## SnMgAs₂ [I4̄2d, no. 122], Si substituting for As
ML-HSE06 hybrid DFT results
remark: further charges may be stable
transition level above valence band (0/-1): 0.5 eV

## PbCl2-type CaF₂, Li substituting for Ca
ML-DD-RSH-CAM results
remark: further charges may be stable
transition level above valence band (0/-1): 3.2 eV

## CsSiAsTe [P4̄3m, no. 215], native Cs interstitial
ML-r2SCAN with HSE06 band edges results
remark: further charges may be stable
transition level above valence band (0/-1): 1.6 eV

## ZnAg₂GeS₄ [I4̄, no. 82], N substituting for S
ML-r2SCAN with HSE06 band edges results
remark: further charges may be stable
transition level above valence band (0/-1): 0.7 eV

## Ge₂HgSiTe₃Se [Cm, no. 8], Ge vacancy
ML-HSE06 hybrid DFT results
remark: further charges may be stable
transition level above valence band (0/-1): 0.0 eV

## Y₂O₃ [Ia3̄, no. 206], Mg substituting for Y
ML-r2SCAN with HSE06 band edges results
remark: further charges may be stable
transition level above valence band (0/-1): 1.2 eV

## Cs2C2O4 [P21/c], Cl on O's site
ML-r2SCAN with HSE06 band edges results
remark: further charges may be stable
transition level above valence band (0/-1): 3.7 eV

## MgLi₂Si₅O₁₂ [P2/c, no. 13], O vacancy
ML-DD-RSH-CAM results
remark: further charges may be stable
transition level above valence band (0/-1): 8.5 eV

## AuAlTe2 [Ibam], As on Te's site
ML-r2SCAN+rVV10 with HSE06 band edges results
remark: further charges may be stable
transition level above valence band (0/-1): 0.2 eV

## AgBi3O2(PO4)2 [P1], Ag vacancy
ML-r2SCAN with HSE06 band edges results
remark: further charges may be stable
transition level above valence band (0/-1): 1.0 eV

## ZrSiO4 [I41/a], Si on Zr's site
ML-DD-RSH-CAM results
remark: further charges may be stable
transition level above valence band (0/-1): 5.3 eV

## AlCd₂AgTe₄ [I4̄2m, no. 121], N substituting for Te
ML-r2SCAN+rVV10 with HSE06 band edges results
remark: further charges may be stable
transition level above valence band (0/-1): 0.1 eV

## SrO₂ [C2/c, no. 15], N substituting for O
ML-HSE06 hybrid DFT results
remark: further charges may be stable
transition level above valence band (0/-1): 3.1 eV

## Sn₃O₄ [P2₁/c, no. 14], F substituting for O
ML-HSE06 hybrid DFT results
remark: further charges may be stable
transition level above valence band (0/-1): 2.3 eV

## ZnTbRbSe₃ [Cmcm, no. 63], Tb-on-Rb antisite defect
ML-HSE06 hybrid DFT results
remark: further charges may be stable; 4f levels left out
transition level above valence band (0/-1): 2.7 eV

## V₂NbSe₄ [C2/m, no. 12], W substituting for Nb
ML-r2SCAN+rVV10 with HSE06 band edges results
remark: further charges may be stable
transition level above valence band (0/-1): 0.7 eV

## GaInAs₂ [P4̄m2, no. 115], native As interstitial
ML-HSE06 hybrid DFT results
remark: further charges may be stable
transition level above valence band (0/-1): 0.8 eV

## BiB₂O₄F [P3₂, no. 145], S substituting for F
ML-HSE06 hybrid DFT results
remark: further charges may be stable
transition level above valence band (0/-1): 2.3 eV

## C₁₁H₈IN₃O [P1̄, no. 2], Ga substituting for H
ML-r2SCAN with HSE06 band edges results
remark: further charges may be stable
transition level above valence band (0/-1): 2.2 eV

## Nd₂SrO₄ [Fd3̄m, no. 227], Sr-on-Nd antisite defect
ML-r2SCAN with HSE06 band edges results
remark: further charges may be stable; 4f levels left out
transition level above valence band (0/-1): 0.8 eV

## Sc₂OSe₂ [Ibam, no. 72], O vacancy
ML-DD-RSH-CAM results
remark: further charges may be stable
transition level above valence band (0/-1): 1.3 eV

## Ge₅S₆ [F4̄3m, no. 216], As substituting for Ge
ML-r2SCAN+rVV10 with HSE06 band edges results
remark: further charges may be stable
transition level above valence band (0/-1): 1.3 eV

## Ba₂GeTe₂Se₂ [P2₁/m, no. 11], In substituting for Ge
ML-HSE06 hybrid DFT results
remark: further charges may be stable
transition level above valence band (0/-1): 0.2 eV

## SnAu₃P₇ [P2₁/m, no. 11], C substituting for P
ML-HSE06 hybrid DFT results
remark: further charges may be stable
transition level above valence band (0/-1): 0.0 eV

## Bi₂Sr₂O₅ [P2₁/m, no. 11], Cu substituting for Sr
ML-DD-RSH-CAM results
remark: further charges may be stable
transition level above valence band (0/-1): 3.0 eV

## RbAgSe4 [P212121], Au on Se's site
ML-DD-RSH-CAM results
remark: further charges may be stable
transition level above valence band (0/-1): 1.2 eV

## ZnCu₂GeS₄ [I4̄, no. 82], Ni substituting for Zn
ML-HSE06 hybrid DFT results
remark: further charges may be stable
transition level above valence band (0/-1): 1.3 eV

## Ca₂GeS₄ [Pnma, no. 62], S-on-Ge antisite defect
ML-HSE06 hybrid DFT results
remark: further charges may be stable
transition level above valence band (0/-1): 2.3 eV

## CsNa3Al2Fe2S8 [P1], Ho on Na's site
ML-r2SCAN with HSE06 band edges results
remark: further charges may be stable; 4f levels left out
transition level above valence band (0/-1): 2.8 eV

## CdZn4Te4Se [Imm2], Ni on Zn's site
ML-HSE06 hybrid DFT results
remark: further charges may be stable
transition level above valence band (0/-1): 1.2 eV

## Sr2MgBiSb [Cmc21], Sr vacancy
ML-r2SCAN+rVV10 with HSE06 band edges results
remark: further charges may be stable
transition level above valence band (0/-1): 0.0 eV

## AgAl3As2S2 [P-4m2], Ag vacancy
ML-r2SCAN+rVV10 with HSE06 band edges results
remark: further charges may be stable
transition level above valence band (0/-1): 0.2 eV